Estimates for ideal, clean interfaces

When Pm-3m CoAl(111) on C2/m Gd3BiO3(20-1) is calculated with ML-estimated r2SCAN+rVV10 (remark: this method failed a lab check: work of separation), the work of separation is 2.86 J/m2.